* Mo(110)/Rb2O(110), lattice match 2: ML-r2SCAN+rVV10 with HSE06 band edges (remark: this method failed a lab check) electron barrier 0.40 eV
* Hf(0001)/PbF2(111): ML-r2SCAN+rVV10 with HSE06 band edges (remark: this method failed a lab check) electron barrier 1.87 eV
* AuSn4(001)/Mg2Sn(111): ML-r2SCAN+rVV10 with HSE06 band edges (remark: this method failed a lab check) electron barrier 0.16 eV
* TbZn(110)/ScAlCO(01-12): ML-r2SCAN+rVV10 with HSE06 band edges (remark: this method failed a lab check; 4f levels left out) electron barrier 0.43 eV